1. LiYSiO4 in Pnma: ML-r2SCAN shifted to the HSE06 gap c-axis refractive index at 589 nm 1.72
2. La3CoSnS7 in P63: ML-r2SCAN shifted to the HSE06 gap c-axis refractive index at 589 nm 2.75
3. chromium(VI) oxide in Pnma: ML-r2SCAN+rVV10 shifted to the HSE06 gap c-axis refractive index at 589 nm 2.38
4. NaVS(SeS3)2 in Cmcm: ML-r2SCAN+rVV10 shifted to the HSE06 gap c-axis refractive index at 589 nm 3.00